Surrogate-model predictions

According to surrogate r2SCAN+rVV10, P63/mmc Hf(0001) on Pnnm CrB4(101) has an ideal work of separation (W_sep) of 5.19 J/m2.
According to surrogate r2SCAN+rVV10, the tetragonal CsN3(112)/trigonal MgCl2(0001) interface has an ideal work of separation (W_sep) of 0.19 J/m2.
At the surrogate r2SCAN+rVV10 level, the bcc V(100)/cubic ZrRh3(100) interface shows an ideal work of separation (W_sep) of 5.66 J/m2.
According to surrogate r2SCAN+rVV10, I4/m Ta4N5(100) on Fm-3m TaC(100) has an ideal work of separation (W_sep) of 2.34 J/m2.
According to surrogate r2SCAN+rVV10, the hexagonal Mo2GaC(0001)/cubic TiRu(110) interface has an ideal work of separation (W_sep) of 5.36 J/m2.
At the surrogate r2SCAN+rVV10 level, Fd-3m HfW2(111) on P42/mnm TiO2(101) (remark: this method failed a lab check: work of separation) shows an ideal work of separation (W_sep) of 3.51 J/m2.
According to surrogate r2SCAN+rVV10, the fcc Cu(100)/cubic PdCu3(100) interface has an ideal work of separation (W_sep) of 4.16 J/m2.
At the surrogate r2SCAN+rVV10 level, the hexagonal AuSn(10-10)/monoclinic BiO2(100) interface (remark: this method failed a lab check: work of separation) shows an ideal work of separation (W_sep) of 1.77 J/m2.
According to surrogate r2SCAN+rVV10, Ag(001) on B-ended ScB2(0001) (aluminium diboride structure) (remark: this method has passed no lab check, and failed one on pairs that react) has a separation work of 2.89 J/m2.
At the surrogate r2SCAN+rVV10 level, a La(111) coating on MoB2(10−14) (remark: this method has passed no lab check, and failed one on pairs that react) shows a separation work of 3.19 J/m2.
According to surrogate r2SCAN+rVV10, the cubic Ir(100)/cubic Ir3Ge7(100) interface has an ideal work of separation (W_sep) of 4.15 J/m2.
At the surrogate r2SCAN+rVV10 level, the AuCu3-type TmIn3(110)/hexagonal Zr(10-11) interface shows an ideal work of separation (W_sep) of 2.8 J/m2.